Estimated by a model fitted to DFT

{"compound": "film of hexagonal Ti2AlC(0001) on hexagonal magnesium(10-10)", "method": "surrogate r²SCAN+rVV10", "interfacial work of separation [J m-2]": 2.75}
{"compound": "Im-3m W(100) on P63/mmc TaS2(0001)", "method": "surrogate r²SCAN+rVV10", "interfacial work of separation [J m-2]": 2.9}
{"compound": "film of orthorhombic YGe3(010) on cubic ZrRu(110)", "method": "surrogate r²SCAN+rVV10", "interfacial work of separation [J m-2]": 3.73}
{"compound": "film of tetragonal TiGa3(001) on tetragonal tin(101)", "method": "surrogate r²SCAN+rVV10", "interfacial work of separation [J m-2]": 1.79}
{"compound": "F-43m BN(110) on Fd-3m La2Sn2O7(100)", "method": "surrogate r²SCAN+rVV10", "interfacial work of separation [J m-2]": 1.65}
{"compound": "film of cubic gallium arsenide (110) on cubic cadmium fluoride (110)", "method": "surrogate r²SCAN+rVV10", "interfacial work of separation [J m-2]": 1.24}
{"compound": "film of hexagonal yttrium disilicide (10-11) on trigonal lanthanum oxysulfide (0001)", "method": "surrogate r²SCAN+rVV10", "remark": "this method failed a lab check: work of separation", "interfacial work of separation [J m-2]": 0.91}
{"compound": "film of orthorhombic ZrPtGe(100) on hexagonal molybdenum phosphide (0001)", "method": "surrogate r²SCAN+rVV10", "interfacial work of separation [J m-2]": 4.12}